According to ML-r2SCAN+rVV10, C2H18CaN2O12S2 [P-1] has an energy offset of the second conduction band from the first of 1.11 eV.